Al1 Mg1 Pd1 [Pnma, orthorhombic] by ML-DFT-r2SCAN => reflectivity (550 nm) 67.8 %
Cl2 K7 O15 Ru4 [R-3m, rhombohedral] by ML-DFT-r2SCAN => reflectivity (550 nm) 14.4 %